Ni₃GeSb(001) slab (Pnma, no. 62) by ML-DFT-r2SCAN → adsorption energy of F by r2SCAN -0.28 eV
Ti-Co compound Ti₅Co (Cmcm, no. 63), (310) facet by ML-RPBE → adsorption energy of N by RPBE -3.06 eV
cadmium magnesium selenide (CdMg₃Se₄) (P4̄3m, no. 215), (100) facet by an ML model of the study of adsorption in HSE06 (starting from r²SCAN's structures) → adsorption energy of CO by HSE06 -0.20 eV
Y2Co3Ge5 (Ibam), (010) surface by ML-RPBE → adsorption energy of O by RPBE -0.53 eV
vanadium germanide (VGe₈) (I4/mmm, no. 139), (301) facet by ML-DFT-r2SCAN → adsorption energy of Cl by r2SCAN -1.18 eV
Co-Ni-Ir compound CoNiIr₂ (I4̄m2, no. 119), (110) facet by ML-RPBE → adsorption energy of CH3 by RPBE 0.59 eV
yttrium protactinium sulfide (YPaS₄) (P1̄, no. 2), (201) facet by ML-RPBE → adsorption energy of N by RPBE 1.29 eV
lithium titanium platinum nitride (Li₂Ti₉Pt₃N₇) (P4/nmm, no. 129), (101) facet by an ML model of the study of adsorption in HSE06 (starting from r²SCAN's structures) → adsorption energy of N by HSE06 -1.25 eV
Sc-Co-Cu compound ScCoCu (Imma, no. 74), (101) facet by ML-DFT-r2SCAN → adsorption energy of O by r2SCAN -2.45 eV
lutetium tin sulfide (Lu₂SnS₄) (P4̄, no. 81), (111) facet by an ML model of the study of adsorption in HSE06+D4 (starting from r²SCAN's structures) → adsorption energy of H by HSE06+D4 0.27 eV
BaAgSnSbPt₃(100) slab (P1, no. 1) by ML-RPBE → adsorption energy of N by RPBE 1.19 eV
Nb-W compound Nb₄W₅ (I4/mmm, no. 139), (110) facet by an ML model of the study of adsorption in HSE06+D4 (starting from r²SCAN's structures) → adsorption energy of H2O by HSE06+D4 -0.88 eV
Ti-Ni-Pt compound Ti₆NiPt₅ (C2/m, no. 12), (001) facet by ML-DFT-r2SCAN → adsorption energy of OOH by r2SCAN 2.37 eV
Tb₃Ga₆B₂Ru₂Rh₃(010) slab (Cmcm, no. 63) by an ML model of the study of adsorption in HSE06 (starting from r²SCAN+rVV10's structures) → adsorption energy of O by HSE06 -1.21 eV
niobium monosulfide(210) slab (Pm3̄m, no. 221) by ML-RPBE → adsorption energy of H by RPBE -0.44 eV
Rh-Ag compound RhAg₅ (Cmmm, no. 65), (010) facet by ML-BEEF-vdW, on RPBE's structures → adsorption energy of O by BEEF-vdW 1.90 eV